Estimates, from a fitted model

# ML-estimated Debye temperature [kelvins]; ML-estimated formation energy [eV/atom]; ML-estimated shear modulus [gigapascals]; ML-estimated total thermal conductivity [W/(m K)]; ML-estimated bulk modulus B [gigapascals]
Li3Ba2SbO6 (C2/m): 384 -2.45 42 1.83 82
La2Ir2Sn: 201 -0.76 36 10.2 98
PtN6Si2O9: 262 -0.86 13 3.87 19.1
Sr3Ni4Sn13: 227 -0.40 28 19.5 65
SrZnNi: 226 -0.19 21 26.0 47.3
CdBe12: 923 0.01 110 72 108
Lu2Se3: 216 -2.02 29 3.08 55
TbGdDyY0.1HoEr0.9Ni5 (Pnma): 224 -0.40 30 14.5 76
TiGaRu2: 436 -0.66 110 30.7 234
Rb3PtLi5: 137 -0.09 3.9 22.3 9.1
CCr6Ni6: 481 -0.08 90 3.90 223
Ta2SnC: 297 -0.45 80 30.8 205
Si0.2B0.8: 1081 -0.05 130 46.4 169
PdPt3N: 227 0.13 65 17.2 243
K2PrMoO6: 321 -2.55 28 1.66 63
CaSi2Pt2: 247 -0.94 37 27.0 141